Estimates, from a fitted model

# ML-estimated thermal conductivity [W/m·K]
Cs15Na2Fe2Si3As11, 0.65
CuCo0.18Sn1.82S4 (#227), 1.3
Li10YSb2I3O19, 1.2
Mg(InTe2)2, 1.4
CeOBiSe2, 0.8
Sr(InSe2)2, 1.1
NdTm3S5.4Se0.6 (P21/m), 1.4
KSi5.47Ge0.2, 12
Zn0.65Mg0.35Se, 4.1
CuSbSCl2, 1.0
Sr0.08Ca0.92AgAs, 1.3
PbS0.3O0.7, 1.9
YCd3P3, 3.1
ZnV4O11, 2.2
CdGaTeAs, 4.5
SmGd2IO4, 2.0
InAgSiS4, 0.8
Ce4Mg3Rh2, 2.2
PtSe3, 2.9
CsCl0.75Br0.25, 0.74
Ag2ZnGeSe4, 0.59
Zr1.12Sb0.9Ir0.294Cl0.686, 2.0
Sm3CoBi5 (#193), 6.9
Ca0.2Sr0.8Mg2Sb2, 3.3